ML estimates for known or invented materials (not calculations):

When rhombohedral Gd2PdAl6Si4 (space group R-3m) is calculated with ML-r²SCAN, the interband contribution to ε_2 at 3 eV is 16.
When monoclinic Sr3Pd2As4 (space group C2/m) is calculated with ML-r²SCAN, the interband contribution to ε_2 at 3 eV is 10.